Approximate values from a learned model.

caesium dihydrogen phosphate (CsH₂PO₄) (P2₁/c, no. 14) was studied in ML-r²SCAN+U, where its estimated least direct gap slope with log volume equals -4.6 eV.
silver titanyl phosphate (AgTiO(PO₄)) (C2/c, no. 15) was studied in ML-DFT (r2SCAN), where its estimated least direct gap slope with log volume equals 1.9 eV.
Within ML-DFT (r2SCAN), BF₅K (C2/c, no. 15) is found to have an estimated least direct gap slope with log volume of -0.1 eV.
Within ML-r²SCAN+rVV10, N8H5KO4 (Fdd2) is found to have an estimated least direct gap slope with log volume of 1.1 eV.
Within ML-r²SCAN+U, Ba₂MoO₆Y (P2₁/c, no. 14) is found to have an estimated least direct gap slope with log volume of 0.9 eV.
KNa₂O₄V₂ (P2₁/c, no. 14) was studied in ML-r²SCAN+U, where its estimated least direct gap slope with log volume equals -0.4 eV.
Within ML-DFT (r2SCAN), Mg2BaIrO6 (R3) is found to have an estimated least direct gap slope with log volume of 0.8 eV.
Within ML-r²SCAN+rVV10, Cl₅LiNaY (C2/c, no. 15) is found to have an estimated least direct gap slope with log volume of 0.9 eV.
C₈H₁₀BLiS₁₀ (P-1, no. 2) was studied in ML-r²SCAN+rVV10, where its estimated least direct gap slope with log volume equals 0.9 eV.
CrMg₃O₃₆V₁₃Zn (P4₂nm, no. 102) was studied in ML-r²SCAN+U, where its estimated least direct gap slope with log volume equals 1.2 eV.
Within ML-r²SCAN+U, MgNiO₆Pr₂ (R-3, no. 148) (remark: 4f levels left out) is found to have an estimated least direct gap slope with log volume of -2.7 eV.
Within ML-DFT (r2SCAN), NbO₆YZr (Cc, no. 9) is found to have an estimated least direct gap slope with log volume of -0.9 eV.
BaHO₃Sb (Pmm2, no. 25) was studied in ML-DFT (r2SCAN), where its estimated least direct gap slope with log volume equals 0.3 eV.
MnO₆Sr₂Zr (Fm-3m, no. 225) was studied in ML-DFT (r2SCAN), where its estimated least direct gap slope with log volume equals -7.7 eV.
Within ML-r²SCAN+rVV10, H₁₀La₅LiO₆ (P2₁, no. 4) is found to have an estimated least direct gap slope with log volume of -0.1 eV.
BaO₅Zr₂ (Cmcm, no. 63) was studied in ML-DFT (r2SCAN), where its estimated least direct gap slope with log volume equals -0.2 eV.
Within ML-DFT (r2SCAN), GaO₆SbTi (P4₂nm, no. 102) is found to have an estimated least direct gap slope with log volume of -2.3 eV.
Within ML-DFT (r2SCAN), W(TeO3)2 (P21/c) is found to have an estimated least direct gap slope with log volume of 1.3 eV.
Within ML-r²SCAN+rVV10, H₆N₂O₃SiZn (P2₁/c, no. 14) is found to have an estimated least direct gap slope with log volume of -2.2 eV.
Within ML-DFT (r2SCAN), K3SbS3 (Pm) is found to have an estimated least direct gap slope with log volume of 0.2 eV.
Within ML-r²SCAN+rVV10, C18H18Cl2N2O2 (P-1) is found to have an estimated least direct gap slope with log volume of 0.8 eV.
PSb(SeO3)4 (P21/c) was studied in ML-DFT (r2SCAN), where its estimated least direct gap slope with log volume equals -2.3 eV.
Within ML-DFT (r2SCAN), Ge₂KN₃ (Cmc2₁, no. 36) is found to have an estimated least direct gap slope with log volume of -8.4 eV.
Within ML-r²SCAN+rVV10, H₆O₁₂S₁₈Sr₃ (R-3, no. 148) is found to have an estimated least direct gap slope with log volume of 1.0 eV.